These calculated values have been blurred a little, so none is exact.

In the approximate r2SCAN meta-GGA description of a B–C defect pair (B$_\text{Si}$–C$_\text{Si}$) in 4H-SiC, the lowest energy found relative to the nearest pair (charge -1, 4.36 Å apart) is -0.16 eV.
The approximate r2SCAN meta-GGA lowest energy found relative to the nearest pair (charge -2, 4.53 Å apart) for a N–Y defect pair (N$_\text{O}$–Y$_\text{Hf}$) in zircon-type HfSiO$_{4}$ is -0.28 eV.
For a Sc–Sc defect pair (Sc$_\text{Al}$–Sc$_\text{Al}$) in wurtzite AlN (P6$_{3}$mc), the lowest energy found relative to the nearest pair (charge 0, 4.37 Å apart) expected from approximate r2SCAN meta-GGA is 0.1 eV.
Based on approximate r2SCAN meta-GGA, the lowest energy found relative to the nearest pair (charge 0, 5.68 Å apart) for a Ga–Sb defect pair (Ga$_\text{Ge}$–Sb$_\text{Ge}$) in diamond-cubic Ge is estimated at about 0.25 eV.
What does approximate r2SCAN meta-GGA give for the lowest energy found relative to the nearest pair (charge 0, 5.68 Å apart) of a Bi–Ga defect pair (Bi$_\text{Ge}$–Ga$_\text{Ge}$) in diamond-cubic Ge (Fd$\bar{3}$m)? 0.35 eV.
Estimated lowest energy found relative to the nearest pair (charge -1, 4.61 Å apart) for a Ta–vacancy defect pair (Ta$_\text{Mo}$–V$_\text{S}$) in molybdenite (MoS$_{2}$) (P6$_{3}$/mmc) (approximate r2SCAN meta-GGA): about -0.08 eV.
Checked the approximate r2SCAN meta-GGA lowest energy found relative to the nearest pair (charge 0, 4.77 Å apart) for a F–Sc defect pair (F$_\text{O}$–Sc$_\text{Hf}$) in ordered Hf$_{0.5}$Zr$_{0.5}$O$_{2}$ (Pc, an ordered alloy) and got about 0.39 eV.
According to approximate r2SCAN meta-GGA, the lowest energy found relative to the nearest pair (charge -2, 4.56 Å apart) for an Al–Y defect pair (Al$_\text{Zr}$–Y$_\text{Zr}$) in monoclinic ZrO$_{2}$ equals 0.32 eV.
Based on approximate r2SCAN meta-GGA, the lowest energy found relative to the nearest pair (charge -2, 4.28 Å apart) for a hafnium–oxygen divacancy (V$_\text{Hf}$–V$_\text{O}$) in m-HfO$_{2}$ is estimated at about 1.8 eV.
